ML-r2SCAN+rVV10 predicts that R-3m CdCl2(0001) on Cmc21 Ag5SbS4(010), fit 2 (remark: this method failed a lab check) has a work of separation of 0.2 J/m².
ML-r2SCAN+rVV10 predicts that CsCl-type NdHg(110) on monoclinic Ta6S(100) (remark: this method failed a lab check) has a work of separation of 2.6 J/m².
ML-r2SCAN+rVV10 predicts that the (010) surface of Bi2GeO5 (Cmc21) has a surface energy of 0.9 J/m².
ML-r2SCAN meta-GGA predicts that Ta4BeCoSiB (P21/m, #11) has a predicted band gap of 0.0 eV.
ML-G0W0 with spin-orbit coupling predicts that Sn4GeSe6 (Cc, #9) has a predicted band gap of 1.4 eV.
ML-r2SCAN+rVV10 predicts that a neutral Ag vacancy in Ag2Al2TeO3 (C2, #5) (Ag-rich limit) has a defect formation energy of 0.6 eV.
ML-r2SCAN meta-GGA gives Ti6Al5In9BiPb2 (R-3m, #166) a plasma frequency of 2.7 eV.
ML-r2SCAN meta-GGA gives ScUIrZn (F-43m, #216) an energy of formation of -0.5 eV per atom.
ML-r2SCAN+rVV10 with HSE06 band edges predicts that F on Te's site in ErInTe2 (R-3m) (in the growth that favours it most) (remark: further charges may be stable) has a formation energy with Fermi level in mid gap of 1.9 eV.
ML-r2SCAN+D3 predicts that Se47As30Te16Si7 glass (remark: a learned potential made the glass) has a predicted gap without tail states of 1.5 eV.
ML-r2SCAN meta-GGA predicts that Er4Zr3O12 (P-1, #2) has a static permittivity of 18.
ML-r2SCAN meta-GGA gives a (010) slab of Ti3MoC4 (Cmmm, #65) a surface energy of 1.6 J/m².
ML-r2SCAN with HSE06 band edges predicts that a substitutional Sb impurity at the Te site in GaAlTe3 (Cmc21, #36) (at the defect's most favorable μ limit) (remark: further charges may be stable) has a formation energy with Fermi level in mid gap of 0.8 eV.
ML-r2SCAN meta-GGA predicts that the (111) surface of Ti9Fe2IrRu3W (C2/c) has a surface energy of 2.8 J/m².
ML-r2SCAN with HSE06 band edges gives YNi on Si(001), with Sb segregated at the interface (remark: this method failed a lab check) an electron barrier of 0.3 eV.
ML-r2SCAN+rVV10 predicts that a RuAl(110)/zircon-structured YPO4(100) stack (remark: this method failed a lab check) has a work of separation of 0.8 J/m².